According to ML-HSE06, the SrNd2O4(100) surface [Fd-3m] (from the bulk band edges) (remark: 4f levels left out) has an ionization energy of 5.37 eV.
At the ML-r²SCAN+rVV10 level, the (101) surface of LaYSe3 [Pnma] (from the bulk band edges) shows an ionization energy of 5.29 eV.